{"formula": "Pb0.5Ba0.5HfO3/barium stannate heterostructure on a (001) KNbO3 substrate", "xc": "an ML model of a dielectric-dependent hybrid + SOC", "remark": "this method failed a lab check", "conduction band offset Ec(second layer) − Ec(first layer) [eV]": -1.38}